These notes report only estimates from a machine-learned model of what the named methods would give, not calculations or measurements. Some random noise has been added.

The estimated r2SCAN value of the work of adhesion (energy per area to part the interface into relaxed surfaces, leaving the impurity where the energy is lower) for the Fe(110)/baddeleyite-structured ZrO$_{2}$(001) interface after the addition of manganese at an areal density of 7.5 nm^-2 (remark: not checked against measurements) is 1.7 J/m2.
Result for the Ir(111)/corundum-structured In$_{2}$O$_{3}$(0001) boundary decorated with 0.62 ML of magnesium (remark: not checked against measurements), estimated r2SCAN level, relaxed work of separation (cost per unit area of detaching the film, with the impurity on the more favourable face): 2.12 J/m2.
Next is Sn(100) on HfSi$_{2}$(111) with boron at an areal density of 5.3 nm^-2 trapped beneath the film (remark: this method has passed no lab check, and failed one on pairs that react), where estimated r2SCAN+rVV10 puts the interfacial work of separation at 1.10 J/m2.
Q: What is the estimated r2SCAN impurity-modified work of separation for the interface between Al$_{3}$Sc(111) and HfSi(210) containing boron at a coverage of 0.38 ML (remark: not checked against measurements)? A: about 2.5 J/m2.
For SnO$_{2}$(110) coated with Au(111), with 9.3 atoms/nm² of chlorine at the boundary (remark: not checked against measurements), the interfacial work of separation at the estimated r2SCAN level of theory is 0.36 J/m2.
For the relaxed work of separation of Cd(0001) on B-terminated NbB$_{2}$(0001) with an amount of sulfur equivalent to 1/4 ML where the two meet (remark: this method has passed no lab check, and failed one on pairs that react), estimated r2SCAN+rVV10 yields about 1.2 J/m2.
The value we adopt for the estimated r2SCAN work of separation after relaxation of Mo(110)/SrO-terminated SrTiO$_{3}$(001) with hydrogen impurities at 8.2e14 cm⁻² between film and substrate (remark: not checked against measurements) is about 0.51 J/m2.
The table lists the estimated r2SCAN interfacial work of separation for Mo(110) on Mo-terminated Mo$_{2}$B(001) with 8.2 boron atoms per square nanometre trapped beneath the film (remark: not checked against measurements) as about 4.9 J/m2.
The entry for a film of Mo(110) on SrO-terminated SrTiO$_{3}$(001) with 6.6e14 atoms/cm² of boron at the interface (remark: this method failed a lab check: a work of adhesion's change between two substrates) records the estimated r2SCAN+rVV10 relaxed film-substrate work of separation as about 1.5 J/m2.
We report the estimated r2SCAN+rVV10 relaxed work of separation (cost per unit area of detaching the film, with the impurity on the more favourable face) for Pb(111) on Hf-terminated HfB$_{2}$(0001) with boron at 9.2 atoms per nm² trapped beneath the film (remark: this method has passed no lab check, and failed one on pairs that react) as about 2.27 J/m2.
The entry for the Sn(100)-on-MoB$_{2}$(10$\bar{1}$4) interface carrying hydrogen at 8.6 atoms per nm² (remark: this method has passed no lab check, and failed one on pairs that react) records the estimated r2SCAN+rVV10 interfacial work of separation as 0.7 J/m2.
Checked the estimated r2SCAN interfacial work of separation for the Nb(110)/S-terminated Ti$_{2}$SC(0001) interface with fluorine at 0.58 monolayer coverage (remark: not checked against measurements) and got about 0.0 J/m2.
The estimated r2SCAN+rVV10 data give the relaxed adhesion energy (work per area to split the interface, minimized over which surface keeps the impurity) for an interface holding 2.2 carbon atoms per square nanometre between Cu(001) and N-terminated tungsten carbide-structured TaN(10$\bar{1}$2) (remark: this method has passed no lab check, and failed one on pairs that react) as 1.78 J/m2.
The interfacial work of separation (both surfaces relaxed, impurity retained by the one that binds it more strongly) obtained with estimated r2SCAN+rVV10 for a layer of Ni(111) on a substrate of polar orthorhombic hafnia-structured ZrO$_{2}$(100) with aluminum at 10.4 atoms per nm² sandwiched between them (remark: this method failed a lab check: a work of adhesion's change between two substrates) is 1.9 J/m2.
Using estimated r2SCAN+rVV10, we find that the relaxed separation work (lower of the values for leaving the impurity on the film or on the substrate) for Ag(111) bonded to VSi$_{2}$(11$\bar{2}$1) with oxygen at a dose of 5.7e14 cm^-2 in between (remark: this method has passed no lab check, and failed one on pairs that react) is 1.0 J/m2.
In estimated r2SCAN+rVV10, the work of separation after relaxation associated with a layer of Cd(0001) on a substrate of β-gallia-structured Al$_{2}$O$_{3}$(100) with chromium at a coverage of 0.62 ML sandwiched between them (remark: this method failed a lab check: a work of adhesion's change between two substrates) is about 0.7 J/m2.
